Estimates for ideal, clean interfaces

At the ML-r2SCAN+rVV10 level, Fm-3m Co2MnSi(111) on R-3m LiPb(11-20) shows a work per unit area to separate the interface into two free surfaces of 2.32 J/m². According to ML-r2SCAN+rVV10, R-3m KNdTe2(10-14) on P-3m1 La2O3(0001) has a work per unit area to separate the interface into two free surfaces of 0.77 J/m². At the ML-r2SCAN+rVV10 level, Ta-terminated tantalum nitride (0001) (ε-TaN structure) covered by tantalum(110) (remark: this method has passed no lab check, and failed one on pairs that react) shows a reversible work per unit area to separate the interface into two free surfaces of 5.6 J/m². At the ML-r2SCAN+rVV10 level, bcc molybdenum(110) grown on ferroelectric orthorhombic zirconia(110) (remark: this method failed a lab check: work of separation) shows a work per unit area to separate the interface into two free surfaces of 1.98 J/m². At the ML-r2SCAN+rVV10 level, antiperovskite Ti₃InN(111) grown on γ′-Cu₃Al(100) shows a work per unit area to separate the interface into two free surfaces of 3.25 J/m². According to ML-r2SCAN+rVV10, cubic ruthenium aluminide (110) grown on orthorhombic SrCaGe(001) (remark: this method failed a lab check: work of separation) has a work per unit area to separate the interface into two free surfaces of 1.97 J/m². According to ML-r2SCAN+rVV10, cubic MgAu(110) grown on monoclinic Nb₂Se₃(101̄) has a work per unit area to separate the interface into two free surfaces of 0.89 J/m². According to ML-r2SCAN+rVV10, tin dioxide (101) (rutile structure) covered by niobium(110) (remark: this method failed a lab check: a work of adhesion's change between two substrates) has a reversible work per unit area to separate the interface into two free surfaces of 4.03 J/m². According to ML-r2SCAN+rVV10, tetragonal TaMoN(001) grown on cubic FeNi₃(100) has a work per unit area to separate the interface into two free surfaces of 2.88 J/m². At the ML-r2SCAN+rVV10 level, α-MoB(001) grown on trigonal tantalum hemicarbide (011̄1) shows a work per unit area to separate the interface into two free surfaces of 4.39 J/m². According to ML-r2SCAN+rVV10, Fm-3m GdSb(100) on Fm-3m TaN(100) has a work per unit area to separate the interface into two free surfaces of 1.9 J/m². At the ML-r2SCAN+rVV10 level, I4/mmm Pt2Si(101) on R-3m KSmS2(0001) (remark: this method failed a lab check: work of separation) shows a work per unit area to separate the interface into two free surfaces of 0.45 J/m². According to ML-r2SCAN+rVV10, tetragonal niobium tetratelluride (100) grown on hexagonal AuSn(101̄1) has a work per unit area to separate the interface into two free surfaces of 0.79 J/m². At the ML-r2SCAN+rVV10 level, tetragonal tin(110) grown on antifluorite sodium telluride (110) (remark: this method failed a lab check: work of separation) shows a work per unit area to separate the interface into two free surfaces of 0.45 J/m². At the ML-r2SCAN+rVV10 level, I-4 Ti3Ge(110) on Fm-3m HfO2(110) (remark: this method failed a lab check: work of separation) shows a work per unit area to separate the interface into two free surfaces of 2.19 J/m². At the ML-r2SCAN+rVV10 level, P63/mmc Re(10-11) on Fm-3m NaCl(110) (remark: this method failed a lab check: work of separation) shows a work per unit area to separate the interface into two free surfaces of 0.61 J/m². At the ML-r2SCAN+rVV10 level, tetragonal Th₂N₂Te(101) grown on rock-salt terbium nitride (100) shows a work per unit area to separate the interface into two free surfaces of 1.11 J/m². At the ML-r2SCAN+rVV10 level, cubic lutetium oxide (110) grown on tetragonal barium calcium tungstate (112) shows a work per unit area to separate the interface into two free surfaces of 1.42 J/m². At the ML-r2SCAN+rVV10 level, orthorhombic LaAsTe(001) grown on hexagonal molybdenum diselenide (0001) shows a work per unit area to separate the interface into two free surfaces of 0.36 J/m². At the ML-r2SCAN+rVV10 level, cubic TiW(100) [bcc (100)] grown on tetragonal gold(I) iodide (001) (remark: this method failed a lab check: work of separation) shows a work per unit area to separate the interface into two free surfaces of 1.41 J/m². According to ML-r2SCAN+rVV10, hcp lutetium(0001) grown on δ-Ni₂Si(001) has a work per unit area to separate the interface into two free surfaces of 4.11 J/m². At the ML-r2SCAN+rVV10 level, δ-NbN(100) grown on trirutile zinc antimonate (100) (remark: this method failed a lab check: work of separation) shows a work per unit area to separate the interface into two free surfaces of 2.8 J/m². According to ML-r2SCAN+rVV10, I4/mmm KAgO(110) on P2/c Lu2WO6(001) has a work per unit area to separate the interface into two free surfaces of 1.14 J/m². At the ML-r2SCAN+rVV10 level, cubic cadmium fluoride (111) grown on cubic silver oxide (100) shows a work per unit area to separate the interface into two free surfaces of 0.98 J/m². According to ML-r2SCAN+rVV10, orthorhombic BaAg₂(011) grown on monoclinic Ta₂Te₃(201̄) has a work per unit area to separate the interface into two free surfaces of 0.95 J/m². According to ML-r2SCAN+rVV10, cubic lanthanum hexaboride (111) grown on cubic LaPd₃(100) has a work per unit area to separate the interface into two free surfaces of 2.43 J/m². At the ML-r2SCAN+rVV10 level, half-Heusler DyNiSb(110) grown on trigonal magnesium chloride (0001) shows a work per unit area to separate the interface into two free surfaces of 0.35 J/m². At the ML-r2SCAN+rVV10 level, cubic silver bromide (110) grown on cubic calcium oxide (100) shows a work per unit area to separate the interface into two free surfaces of 0.65 J/m². At the ML-r2SCAN+rVV10 level, R3m NiS(11-20) on Pm-3m BaSnO3(100) (remark: this method failed a lab check: work of separation) shows a work per unit area to separate the interface into two free surfaces of 0.86 J/m². At the ML-r2SCAN+rVV10 level, lead fluoride (111) (fluorite structure) covered by gold(001) (remark: this method failed a lab check: a work of adhesion's change between two substrates) shows a reversible work per unit area to separate the interface into two free surfaces of 0.61 J/m². According to ML-r2SCAN+rVV10, tetragonal CoGa₃(001) grown on tetragonal magnesium hydride (110) (remark: this method failed a lab check: work of separation) has a work per unit area to separate the interface into two free surfaces of 1.55 J/m². According to ML-r2SCAN+rVV10, tantalum disilicide (112̄1) (C40 structure) covered by molybdenum(110) (remark: this method has passed no lab check, and failed one on pairs that react) has a reversible work per unit area to separate the interface into two free surfaces of 4.42 J/m².